Estimates, from a fitted model

# ML-estimated in-plane lattice constant [Å]; ML-estimated atomic volume [Å³]; ML-estimated Debye temperature [kelvin]; ML-estimated highest Γ-point phonon frequency [cm⁻¹]
cubic Ni0.99Co0.01Sb0.96As0.04S (P213) = 6.281 17.24 315 342
CeFeH12O6F6 (R-3) = 9.06 9.61 358 2616
cubic ZrSeAu2 (Fm-3m) = 6.019 18.78 168 175
Cl6FeHg6P4 (P213) = 11.28 23.8 161 433
tetragonal ErNi2O2 (I4/mmm) = 3.809 11.83 357 535
hexagonal TbRu4Cr (P6/mmm) = 5.895 15.85 298 305
rhombohedral Dy2Cs3I9 (R-3c) = 10.33 45.5 107 151
cubic Mn3CdN (Pm-3m) = 3.950 12.90 385 559
cubic C10Na (Im-3) = 5.984 9.90 693 1576
tetragonal Ir2S9Cl6 (I41/a) = 11.50 24.7 170 524
tetragonal Sr2MnGaO3.7F2.3 (P4/mmm) = 4.068 12.85 414 719
Zn3Pt (Pm-3n) = 4.436 14.52 267 212
trigonal Rh0.2Ir0.8Te1.63 (P-3m1) = 4.149 22.9 198 206
hexagonal Nd3FeAlS7 (P63) = 10.17 21.5 285 440
cubic Ba0.2Hg0.8Te (F-43m) = 8.49 33.8 135 151
cubic Dy4Ga12Sn (Im-3m) = 7.62 19.44 295 232
hexagonal MnNiAs (P-62m) = 5.798 13.74 296 277
DySe0.2Zn0.8 (Pm-3m) = 4.608 23.4 238 175
cubic Ba2MgSeO6 (Fm-3m) = 8.18 12.80 473 723
rhombohedral Ba2NBr (R-3m) = 4.136 29.1 188 344
hexagonal Fe3P8V7 (P6/mmm) = 6.79 12.85 566 454
tetragonal LaPSe (I41md) = 5.095 24.5 294 340
hexagonal Ba6Na2Cr2Re2O17 (P63/mmc) = 6.39 13.88 365 813
cubic Co2.94Ge0.27Mn0.03Fe0.76 (Pm-3m) = 3.519 11.50 437 298
tetragonal Yb2Al4CoGe2 (I4/mmm) = 4.210 18.05 330 379
tetragonal AgIn2AsSe2 (I-4m2) = 4.413 27.5 192 231
Hf2SnSi (P63/mmc) = 3.922 19.53 289 381
cubic SrGe12Os4 (Im-3) = 8.00 17.65 309 278
cubic Ga3Au (Pm-3n) = 6.84 18.16 216 198
ErAl6P4 (P-6m2) = 4.429 19.53 410 436
hexagonal YFe3Ni2 (P6/mmm) = 5.057 14.47 374 295
MnSi2Fe2O7 (P-421m) = 7.91 11.61 504 1006